rhombohedral O3 Sr1 Ta1 in R-3, #148 was studied in ML-r2SCAN, where its electronic dielectric constant equals 6.2.